Ba3Ga3Ge2SbO14 in P321, #150
functional: ML-r2SCAN
estimated band-gap deformation potential dE_g/d ln V: -5.25 eV

Cu3Si2Ge3P6 in Ccce, #68
functional: ML-r2SCAN
estimated band-gap deformation potential dE_g/d ln V: 0.74 eV

C4H20MnF4O18V6 in P-1, #2
functional: ML-r2SCAN+U+rVV10
estimated band-gap deformation potential dE_g/d ln V: 2.26 eV

KNi(NO2)3 in R3, #146
functional: ML-r2SCAN
estimated band-gap deformation potential dE_g/d ln V: 2.34 eV

SbAsSe in Pnma
functional: ML-r2SCAN+rVV10
estimated band-gap deformation potential dE_g/d ln V: 2.63 eV

Ag2FeMnO4 in P2/m, #10
functional: ML-r2SCAN+U
estimated band-gap deformation potential dE_g/d ln V: 0.85 eV

Sr4Fe3BiB4O16 in Pmm2, #25
functional: ML-r2SCAN+U
estimated band-gap deformation potential dE_g/d ln V: 0.34 eV

KSbSe2 in R-3m, #166
functional: ML-r2SCAN+rVV10
estimated band-gap deformation potential dE_g/d ln V: -1.31 eV

NaBaZr2F11 in P-1
functional: ML-r2SCAN
estimated band-gap deformation potential dE_g/d ln V: -0.87 eV

SrLi6F8 in R-3, #148
functional: ML-r2SCAN
estimated band-gap deformation potential dE_g/d ln V: -5.23 eV

K3AcBi2S6 in C2/m, #12
functional: ML-r2SCAN+rVV10
estimated band-gap deformation potential dE_g/d ln V: -0.37 eV

C8H6BrN3O in C2/c, #15
functional: ML-r2SCAN+rVV10
estimated band-gap deformation potential dE_g/d ln V: 1.43 eV

Si3P4 in P1, #1
functional: ML-r2SCAN
estimated band-gap deformation potential dE_g/d ln V: 2.76 eV

Cs2NaFeBr6 in Fm-3m
functional: ML-r2SCAN+U+rVV10
estimated band-gap deformation potential dE_g/d ln V: 0.74 eV

Ca2CuO3 (dicalcium cuprate) in Immm, #71
functional: ML-r2SCAN+U
estimated band-gap deformation potential dE_g/d ln V: 0.24 eV

Sr2NdGaS5 in Cmc21, #36
functional: ML-r2SCAN
remark: 4f levels left out
estimated band-gap deformation potential dE_g/d ln V: 1.28 eV

CrSn(LaO3)2 in P-1, #2
functional: ML-r2SCAN+U
estimated band-gap deformation potential dE_g/d ln V: 4.23 eV

SrMgTaN3 in Cmcm
functional: ML-r2SCAN
estimated band-gap deformation potential dE_g/d ln V: 0.95 eV

Ag2SnSiTe4 in Fmm2, #42
functional: ML-r2SCAN+rVV10
estimated band-gap deformation potential dE_g/d ln V: 0.82 eV

MgBeTe2 in Pmc21, #26
functional: ML-r2SCAN+rVV10
estimated band-gap deformation potential dE_g/d ln V: 2.25 eV

LuNiB3O7 in Aem2, #39
functional: ML-r2SCAN+U
estimated band-gap deformation potential dE_g/d ln V: 0.24 eV

Tl4V2Se11 in P-1
functional: ML-r2SCAN+rVV10
estimated band-gap deformation potential dE_g/d ln V: 1.45 eV

Lu4Mn7Ge3O19 in C2/c
functional: ML-r2SCAN+U
estimated band-gap deformation potential dE_g/d ln V: 0.37 eV

Tl2TcCl6 in Fm-3m, #225
functional: ML-r2SCAN+rVV10
estimated band-gap deformation potential dE_g/d ln V: 2.21 eV

Si2H5MgN3O5S in P-1, #2
functional: ML-r2SCAN+rVV10
estimated band-gap deformation potential dE_g/d ln V: -2.12 eV

Ba2PrAsO6 in P21/c, #14
functional: ML-r2SCAN+U
remark: 4f levels left out
estimated band-gap deformation potential dE_g/d ln V: -7.96 eV

AgAs4F13 in I-4, #82
functional: ML-r2SCAN
estimated band-gap deformation potential dE_g/d ln V: 0.51 eV

La2TiZn3GeO10 in R3, #146
functional: ML-r2SCAN
estimated band-gap deformation potential dE_g/d ln V: -0.48 eV

B4AsP3 in P3m1, #156
functional: ML-r2SCAN+rVV10
estimated band-gap deformation potential dE_g/d ln V: 1.28 eV

MgFeMoO4 in Imma
functional: ML-r2SCAN+U
estimated band-gap deformation potential dE_g/d ln V: 1.49 eV

Sr2ZnSe2S in Cmc21, #36
functional: ML-r2SCAN+rVV10
estimated band-gap deformation potential dE_g/d ln V: -0.98 eV

Mg4BeTe5 in I-4, #82
functional: ML-r2SCAN+rVV10
estimated band-gap deformation potential dE_g/d ln V: 0.65 eV